Estimated by a model fitted to DFT

[ML-estimated r²SCAN+rVV10] Mg (0001)/Pd₂Si (101̄1) stack (remark: this method has passed no lab check, and failed one on pairs that react): reversible work per unit area to separate the interface into two free surfaces = 2.4 J/m2
[ML-estimated r²SCAN+rVV10] Au (110)/HfC (100) junction: work per unit area to separate the interface into two free surfaces = 2.2 J/m2
[ML-estimated r²SCAN+rVV10] LaZn₅ (101̄0)/Ti₃SiC₂ (0001) junction: work per unit area to separate the interface into two free surfaces = 3.5 J/m2
[ML-estimated r²SCAN+rVV10] F-43m GaSb(100) on F-43m CuI(100): work per unit area to separate the interface into two free surfaces = 0.8 J/m2
[ML-estimated r²SCAN+rVV10] PtSi (100)/Ba₃Nb₂O₈ (0001) junction (remark: this method failed a lab check: work of separation): work per unit area to separate the interface into two free surfaces = 1.2 J/m2
[ML-estimated r²SCAN+rVV10] P63/mmc AlTi4N3(0001) on Pmn21 Cu2CdSiS4(110) (remark: this method failed a lab check: work of separation): work per unit area to separate the interface into two free surfaces = 2.8 J/m2
[ML-estimated r²SCAN+rVV10] Fe₃Al (110)/KH (100) junction (remark: this method failed a lab check: work of separation): work per unit area to separate the interface into two free surfaces = 0.8 J/m2
[ML-estimated r²SCAN+rVV10] Pd₃Te₂ (010)/LaPt₂ (100) junction: work per unit area to separate the interface into two free surfaces = 3.1 J/m2
[ML-estimated r²SCAN+rVV10] CoSn (101̄0)/Zr₃AlN (021) junction: work per unit area to separate the interface into two free surfaces = 3.3 J/m2
[ML-estimated r²SCAN+rVV10] Cmcm Zr3AlN(001) on Fm-3m NiSi2(111): work per unit area to separate the interface into two free surfaces = 2.9 J/m2
[ML-estimated r²SCAN+rVV10] HfSi (110)/Sm (0001) junction: work per unit area to separate the interface into two free surfaces = 2.6 J/m2
[ML-estimated r²SCAN+rVV10] YIr₂ (111)/InBr (010) junction (remark: this method failed a lab check: work of separation): work per unit area to separate the interface into two free surfaces = 2.1 J/m2
[ML-estimated r²SCAN+rVV10] CuAu (101)/TiC (110) stack (remark: this method has passed no lab check, and failed one on pairs that react): reversible work per unit area to separate the interface into two free surfaces = 3.1 J/m2
[ML-estimated r²SCAN+rVV10] Ni₃Si (111)/cubic C (111) junction (remark: this method failed a lab check: work of separation): work per unit area to separate the interface into two free surfaces = 5.6 J/m2
[ML-estimated r²SCAN+rVV10] Cmcm BaPd(111) on P63/mmc Co(0001): work per unit area to separate the interface into two free surfaces = 2.1 J/m2
[ML-estimated r²SCAN+rVV10] Ag (111)/Ta₂C (0001) stack (remark: this method has passed no lab check, and failed one on pairs that react): reversible work per unit area to separate the interface into two free surfaces = 3.3 J/m2